Estimates, from a fitted model

# ML-estimated band gap [eV]; ML-estimated bulk modulus K [GPa]; ML-estimated shear modulus [gigapascals]; ML-estimated formation enthalpy per atom [eV/atom]
S10 Sr1 Te2 Tl6: 1.53, 26, 12.3, -0.44
GeCr2S4: 1.02, 65, 42.5, -0.72
Tl2Si(AsSe3)2: 1.46, 22, 10.0, -0.32
Li2MgGe: 0.88, 43, 35.5, -0.42
Bi2SrI2O11: 2.92, 72, 35.6, -1.1
V1.7P0.3O5: 2.19, 74, 37.5, -2.4
InCuSi0.92Ge0.08S4: 2.55, 50, 23.7, -0.72
ZnCdSe3.47O0.53C4N4 (I-4): 3.63, 13, 7.2, 0.09
Cl1 P1 Se4 Sn3: 1.61, 27, 12.9, -0.42
Ag1 Bi2 Cl1 Te3: 0.49, 36, 14.9, -0.35
K1 La1 S4 Si1: 3.86, 27, 15.0, -1.7
Mg1 P2 Sn1: 1.92, 63, 28.4, -0.42
Sn0.9824Te0.7S0.3: 0.42, 37, 19.1, -0.36
Bi5Pd3Au9S11: 0.84, 58, 15.8, -0.23
Ag1 Er1 Eu1 Se3: 1.79, 52, 26.5, -1.7
MnCN2 (manganese carbodiimide) (Pna21): 3.56, 90, 33.0, -0.19
Pr0.9Y0.1Nb5O14: 3.45, 180, 52, -3.0
Ba1 Rb2 Se2: 3.30, 21, 9.8, -1.7
Ga1 Na1 O7 P2: 6.57, 80, 49.9, -2.5
BeSb2: 0.66, 57, 35.8, -0.04
Ga1.85Cu0.07Se2.93: 2.01, 45, 22.5, -0.79
Cd0.1812Hg1.6308H2.618Br: 3.25, 15, 6.4, -0.13
As2 Mg1 Sn1 (I-42d): 1.12, 55, 23.5, -0.37
KInI4: 2.88, 10, 4.85, -1.0